Estimated by a model fitted to DFT

At the surrogate r²SCAN+rVV10 level, PtCoO₂(0001) (R3̄m) deposited on Nb₅N₆(0001) (P6₃/mcm) shows a work per unit area to separate the interface into two free surfaces of 4.1 J/m2. According to surrogate r²SCAN+rVV10, Co₂B(101) (I4/mcm) deposited on Sc₂Te₃(001) (Fddd) (remark: this method failed a lab check: work of separation) has a work per unit area to separate the interface into two free surfaces of 1.4 J/m2. At the surrogate r²SCAN+rVV10 level, TaN(101̄0) (P6̄2m) deposited on BaI₂(101) (Pnma) (remark: this method failed a lab check: work of separation) shows a work per unit area to separate the interface into two free surfaces of 1.2 J/m2. At the surrogate r²SCAN+rVV10 level, the ilmenite-structured ZnTiO₃(0001)/Al₃Sc(111) interface (remark: this method failed a lab check: a work of adhesion's change between two substrates) shows a reversible work per unit area to separate the interface into two free surfaces of 1.3 J/m2. At the surrogate r²SCAN+rVV10 level, Fm-3m ScSb(100) on C2/m TaSb2(20-1) shows a work per unit area to separate the interface into two free surfaces of 0.8 J/m2. According to surrogate r²SCAN+rVV10, SrCaSn(100) (Pnma) deposited on MgTe₂(100) (Pa3̄) has a work per unit area to separate the interface into two free surfaces of 2 J/m2. At the surrogate r²SCAN+rVV10 level, I4/m CsAgO(110) on P-3m1 SrMg2N2(10-11) shows a work per unit area to separate the interface into two free surfaces of 0.5 J/m2. According to surrogate r²SCAN+rVV10, TaRu(101) (P4/mmm) deposited on V₅Si₃(100) (I4/mcm) has a work per unit area to separate the interface into two free surfaces of 4.7 J/m2. According to surrogate r²SCAN+rVV10, MnIr(101) (P4/mmm) deposited on Cs(100) (Im3̄m) has a work per unit area to separate the interface into two free surfaces of 1 J/m2. According to surrogate r²SCAN+rVV10, the CrB-structured NbB(111)/Na(110) interface (remark: this method has passed no lab check, and failed one on pairs that react) has a reversible work per unit area to separate the interface into two free surfaces of 1.3 J/m2. According to surrogate r²SCAN+rVV10, AlInAs₂(100) (P4̄m2) [zincblende (110)] deposited on Si₂CN₄(100) (Aea2) has a work per unit area to separate the interface into two free surfaces of 1.2 J/m2. At the surrogate r²SCAN+rVV10 level, PdGa(100) (P2₁3) deposited on LaRu₂(100) (Fd3̄m) shows a work per unit area to separate the interface into two free surfaces of 2.8 J/m2. At the surrogate r²SCAN+rVV10 level, NiAl(110) (Pm3̄m) deposited on BaHfN₂(001) (P4/nmm) (remark: this method failed a lab check: work of separation) shows a work per unit area to separate the interface into two free surfaces of 1.1 J/m2. At the surrogate r²SCAN+rVV10 level, TiTc(110) (Pm3̄m) deposited on ZrSi(001) (Cmcm) shows a work per unit area to separate the interface into two free surfaces of 3.8 J/m2. At the surrogate r²SCAN+rVV10 level, the cubic perovskite-structured KTaO₃(110)/Pt₃Sn(111) interface (remark: this method failed a lab check: a work of adhesion's change between two substrates) shows a reversible work per unit area to separate the interface into two free surfaces of 0.7 J/m2. At the surrogate r²SCAN+rVV10 level, the Ta-terminated TaN(101̄2) (tungsten carbide type)/Sn(100) interface (remark: this method has passed no lab check, and failed one on pairs that react) shows a reversible work per unit area to separate the interface into two free surfaces of 3 J/m2.